Co₂Si–Ge(111) interface / ML-DFT (r2SCAN) / energy per unit interface area 1.22 J/m^2
non-crystalline germanium-arsenic-antimony-tellurium-selenium (4 at.% Ge, 30 at.% As, 9 at.% Sb, 29 at.% Te and 28 at.% Se) / ML-hybrid DFT (HSE06) (remark: a learned potential made the glass) / predicted Eg excluding tail states 1.64 eV
hexagonal PaTlSe₃ (P6₃/mmc, hexagonal) / ML-HSEsol / predicted VBM–CBM gap 1.46 eV
tetragonal Nb₃Si₂ (P4/mbm, tetragonal), (201) surface plane / ML-DFT (r2SCAN) / workfunction 4.43 eV
LaAl0.5Y0.5O3/Ba0.5Ca0.5SnO3 on SrTiO3(001) / an ML model of a dielectric-dependent hybrid with spin–orbit coupling (remark: this method failed a lab check) / Ev(first layer) - Ev(second layer) 0.74 eV
monoclinic Bi₂SnO₅ (P2₁/c, monoclinic) / ML-r2SCAN, quasi-harmonic to first order / direction-averaged linear expansion coefficient αL(300 K) computed with the r2SCAN functional 7.9 ×10⁻⁶ K⁻¹
amorphous W61B39 oxynitride with 16% N / ML-r2SCAN with HSE06's shift (remark: a learned potential made the glass; this method failed a lab check) / predicted optical gap E_opt from Tauc extrapolation 3.66 eV
monoclinic BaSO₃ (Pm, monoclinic) / ML-DFT (r2SCAN) / mh 3.04 m0
tetragonal RhV₂BaH₈ (I4mm, tetragonal), (116) surface plane / ML-DFT (r2SCAN) / workfunction 3.39 eV
BaOs on amorphous Al2O3 / ML-DFT (r2SCAN) (remark: a learned potential made the glass; this method failed a lab check) / effective work function (EWF) 3.28 eV
non-crystalline gallium-antimony-sulfur (40 at.% Ga, 19 at.% Sb and 41 at.% S) / an ML model of a learned potential / dens. 4.24 g cm⁻³
tetragonal Ag₂K₃Cl₇ (I4/mmm, tetragonal) / ML-hybrid DFT (HSE06) / predicted VBM–CBM gap 0.00 eV
Fr2CuCl5 (I4mm), at 300 K / ML-r2SCAN+rVV10 / lattice thermal conductivity without isotope scattering 0.60 W/m·K
tetragonal ZnCo₂Zr₃ (P4/mmm, tetragonal), (102) surface plane / ML-DFT (r2SCAN) / specific surface energy 2.01 J/m^2
Y₂Au–ZnTe(001) interface / ML-r2SCAN with HSE06 band edges (remark: this method failed a lab check) / Schottky barrier to the conduction band 0.68 eV
triclinic Hg₈SnSr₈Ge₇Te₄S₂₈ (P1̄, triclinic) / ML-DFT (r2SCAN) / shear modulus 15.6 GPa